Machine-learning estimates, not calculations

We ran ML-r2SCAN+rVV10 on Dy(10-10) on Nb(100) and found that its separation work is 2.85 J m-2.

When V(110) on Pd2Si(0001) (Fe2P structure) is calculated with ML-r2SCAN+rVV10 (remark: this method has passed no lab check, and failed one on pairs that react), the ideal work of separation (W_sep) is 3.96 J m-2.

We ran ML-r2SCAN+rVV10 on Ta3B2(110) on Ni3Ge(111) and found that its separation work is 4.54 J m-2.

When PtGe2(101) on MgSe2(110) is calculated with ML-r2SCAN+rVV10 (remark: this method failed a lab check: work of separation), the separation work is 0.98 J m-2.

We ran ML-r2SCAN+rVV10 on Zr(10-10) on Ho(0001) and found that its separation work is 2.88 J m-2.

When Cu3Au(111) on LiCl(110) (rock salt structure) is calculated with ML-r2SCAN+rVV10 (remark: this method failed a lab check: a work of adhesion's change between two substrates), the ideal work of separation (W_sep) is 0.44 J m-2.

We ran ML-r2SCAN+rVV10 on Y2MoO6(010) on NaRhO2(0001) and found that its separation work is 1.08 J m-2.

We ran ML-r2SCAN+rVV10 on K2SnCl6(110) on CsAu(110) and found that its separation work is 0.27 J m-2.

We ran ML-r2SCAN+rVV10 on AgAlSe2(110) on Bi2GeO5(110) and found that its separation work is 1.05 J m-2.

When Se(10-10) on BaTe2(112) is calculated with ML-r2SCAN+rVV10, the separation work is 0.41 J m-2.

We ran ML-r2SCAN+rVV10 on Im-3m Mo(100) on Pm-3m MgAu(110) and found that its separation work is 2.83 J m-2.

We ran ML-r2SCAN+rVV10 on PaIr3(100) on Co2AlSi2(0001) and found that its separation work is 4.71 J m-2.